hexagonal perovskite Nb4Ba5O15 (0001) by ML-r²SCAN → valence band maximum below the vacuum level 5.1 eV
Sm4Mg2Pb2Se9S3 (space group P21/c), (001) surface by ML-r²SCAN (remark: 4f levels left out) → valence band maximum below the vacuum level 5.5 eV